Output of a DFT surrogate for known or invented materials

Li4Ta3NbO12 (space group R3), W_Ta defect, Δμ at the growth limit of lowest defect ΔHf; ML-r²SCAN with HSE06 band edges (remark: further charges may be stable); formation energy with Fermi level in mid gap -0.9 eV
amorphous Sn13Zr8Se79; ML-r²SCAN with HSE06's shift (remark: a learned potential made the glass; this method failed a lab check); estimated Tauc gap 1.3 eV
Cu2ZnGeTe3S (space group Cm), La_S defect, Δμ at the growth limit of lowest defect ΔHf; ML-r²SCAN+rVV10 with HSE06 band edges (remark: further charges may be stable); formation energy with Fermi level in mid gap 3.0 eV
Fe(110) on TiN(001) (rock salt structure); ML-r²SCAN+rVV10 (remark: this method failed a lab check); work of separation 2.7 J/m²